Estimates for ideal, clean interfaces

## Pm-3m Pd3Sn(100) on I-42d AgGaS2(110)
ML-r2SCAN+rVV10 results
remark: this method failed a lab check: work of separation
work of separation: 1.8 J/m²

## P4/mmm Sr2Nb5O9(001) on Pm-3m Ti3AlN(100)
ML-r2SCAN+rVV10 results
work of separation: 3.06 J/m²

## monoclinic TiS₃(001) on top of tetragonal Sr₄As₂O(101)
ML-r2SCAN+rVV10 results
work of separation: 0.69 J/m²

## body-centered cubic W(100) on top of tetragonal Sn(110)
ML-r2SCAN+rVV10 results
work of separation: 3.53 J/m²